Estimated by a model fitted to DFT

With ML-HSE06, we obtain for B on Al's site next to interstitial Mn in alpha-Al2O3 (R-3c) (remark: shallow levels aren't counted) a transition level below conduction band (-1/-2) of 0.86 eV.
Calculations on a niobium substitutional on gallium complexed with an arsenic substitutional on nitrogen in gallium mononitride with ML-HSE06 (remark: shallow levels aren't counted) yield a transition level below conduction band (+2/+1) of 1.2 eV.
Calculations on the sodium interstitial complexed with a niobium substitutional on zirconium in m-zirconium(IV) oxide with surrogate HSE06 (remark: shallow levels aren't counted) yield a transition level below conduction band (+2/+1) of 1.64 eV.
With ML-predicted HSE06, we obtain for the potassium interstitial complexed with a germanium substitutional on aluminum in aluminium nitride (remark: shallow levels aren't counted) a transition level below conduction band (0/-1) of 0.17 eV.
Calculations on a vacancy of S next to interstitial Mo in 2H-MoS2 (P63/mmc) with ML-HSE06 (remark: shallow levels aren't counted) yield a transition level below conduction band (+1/0) of 0.95 eV.
With ML-estimated HSE06, we obtain for Zn on Zr's site next to interstitial C in HfZrO4 (Pc) (an ordered alloy) (remark: shallow levels aren't counted) a transition level below conduction band (+2/0) of 2.08 eV.
With surrogate HSE06, we obtain for a sulfur substitutional on oxygen complexed with an arsenic substitutional on gallium in β-gallium sesquioxide (remark: shallow levels aren't counted) a transition level below conduction band (+2/0) of 1.35 eV.
With surrogate HSE06, we obtain for a nickel substitutional on germanium complexed with a sodium substitutional on germanium in α-quartz germanium(IV) oxide (remark: shallow levels aren't counted) a transition level below conduction band (-2/-3) of 1.79 eV.
Calculations on a magnesium monovacancy complexed with an yttrium substitutional on magnesium in magnesium monoxide with surrogate HSE06 (remark: shallow levels aren't counted) yield a transition level below conduction band (+1/0) of 6.14 eV.
With estimated HSE06, we obtain for interstitial Fe next to interstitial Ni in C (Fd-3m) (remark: shallow levels aren't counted) a transition level below conduction band (0/-1) of 0.65 eV.
Calculations on a strontium substitutional on lanthanum complexed with an iron substitutional on aluminum in rhombohedral lanthanum aluminium oxide (#167) with estimated HSE06 (remark: shallow levels aren't counted) yield a transition level below conduction band (0/-1) of 4.33 eV.
Calculations on a vacancy of In next to interstitial vanadium (V, which isn't a vacancy) in zinc-blende InP (F-43m) with ML-estimated HSE06 (remark: shallow levels aren't counted) yield a transition level below conduction band (+1/0) of 1.26 eV.
With estimated HSE06, we obtain for As on B's site next to interstitial Cl in cubic BAs (F-43m) (remark: shallow levels aren't counted) a transition level below conduction band (+1/0) of 0.4 eV.
Calculations on a silicon interstitial complexed with a substitutional palladium impurity in elemental silicon with ML-HSE06 (remark: shallow levels aren't counted) yield a transition level below conduction band (0/-1) of 0.18 eV.
Calculations on B on Y's site next to Se on O's site in cubic Y2O3 (Ia-3) with ML-estimated HSE06 (remark: shallow levels aren't counted) yield a transition level below conduction band (+5/+4) of 5.64 eV.
With ML-predicted HSE06, we obtain for the hydrogen interstitial complexed with the fluorine interstitial in cubic boron nitride (#216) (remark: shallow levels aren't counted) a transition level below conduction band (0/-2) of 0.61 eV.